Estimated by a model fitted to DFT

4H-SiC [P63mc], N on C's site next to Ru on C's site; ML-estimated HSE06; binding energy (positive if they attract) (Fermi level at mid-gap) -0.3 eV
beta-Si3N4 [P63/m], C on Si's site next to P on N's site; ML-predicted HSE06; binding energy (positive if they attract) (C_Si(+1) + P_N(+1) → C_Si–P_N(+2)) 3.12 eV
hexagonal gallium(III) nitride, O-vacancy pair (O_i–V_N); estimated HSE06; binding energy (positive if they attract) (v_N(+2) + O_i(0) → v_N–O_i(+2)) 1.69 eV
sapphire (aluminium oxide), H-Sn pair (H_i–Sn_Al); surrogate HSE06; binding energy (positive if they attract) (between neutral defects) 2.77 eV
o-hafnium dioxide [Pca21], vacancy-N pair (V_Hf–N_O); ML-estimated HSE06; binding energy (positive if they attract) (between neutral defects) 4.45 eV
bixbyite indium sesquioxide, P-Cl pair (P_O–Cl_O); ML-estimated HSE06; binding energy (positive if they attract) (Fermi level at the host's own trapped hole's level) -1.2 eV
monoclinic hafnium zirconate (HfZrO4) [Pc], Mn-Se pair (Mn_i–Se_O), long-range-ordered alloy; ML-estimated HSE06; binding energy (positive if they attract) (Se_O(0) + Mn_i(+2) → Se_O–Mn_i(+2)) 0.42 eV
beta-gallia [C2/m], Li-Cl pair (Li_i–Cl_O); ML-estimated HSE06; binding energy (positive if they attract) (between neutral defects) -0.35 eV